Estimates, from a fitted model

Among its properties, Mo0.923Ta0.038Ir1.96Pd0.04 has an ML-estimated Debye temperature of 433 K.
CsSb0.97Er0.03Te2 is characterized by an ML-estimated E_g of 0.47 eV.
The material of interest, the In-Zn compound InZn2 (P63/mmc, hexagonal), has an ML-estimated Hill shear modulus of 17.0 GPa.
Lab notebook, p. 12: the Nb-Os-Ti compound NbOsTi, ML-estimated elastic constant C11 = 300 gigapascals
The ML-estimated volume per atom of K2CoPO4F, for what it's worth, is 14.47 Å³.
The accepted ML-estimated elastic constant C12 of the Mn-Fe compound Mn0.09Fe0.91 (Fm-3m, cubic) is 113 GPa.
TiAsIr has a room-temperature ML-estimated heat conductivity of 10.9 W m⁻¹ K⁻¹.
The room-temperature ML-estimated melting point in the nickel tungsten carbide Ni0.08W0.92C1.007 is 2685 K.
As a reference point, CuBiTeS has an ML-estimated bandgap of 0.25 eV.
Ca2Mn2CuAs2O2 is associated with an ML-estimated Debye temperature of 285 kelvin.
the iron sodium fluoride Fe0.01Na0.99F (space group Fm-3m, cubic)    ML-estimated band gap    7.83 eV
The ML-estimated Debye temperature of La7Pt3 (room temperature) is 167 K.
The ML-estimated Poisson's ratio ν of the calcium cadmium copper oxide Ca4CdCu2O4 is 0.22 at ambient temperature.
We note that TiMnH6O3F6 has an ML-estimated average atomic volume of 9.6 Å³/atom.
Reminder to self: ML-estimated heat of formation of Ca3Te2O9 = -2.30 eV/atom.
Under ambient conditions, Rb4V5CaClO15 (P4, tetragonal) has an ML-estimated lattice constant c of 5.98 Å.